Output of a DFT surrogate for known or invented materials:

ML-r2SCAN shifted to the HSE06 gap predicts that MgCa₃O₄ (P4/mmm, tetragonal) has a direct absorption at 589 nm of 0.0 per μm.
ML-r2SCAN+U predicts that SrRh₂S₄O₁₂ (P2/m, monoclinic) has a density of 4.07 g/cm³.
ML-r2SCAN+rVV10 gives GaMg₂LiSe₄ (I-42m, tetragonal) a highest phonon frequency of 369 cm-1.
ML-r2SCAN meta-GGA gives Mo₄Sm₉B (P6₃/mmc, hexagonal) a reflectance (450 nm) of 57.2 %.